formula  space group  method  predicted excess of the optical onset over the energy gap [eV]
Zn10H16PdS3N3Cl4  C2/c  ML-r2SCAN+rVV10 shifted to the HSE06 gap  0.206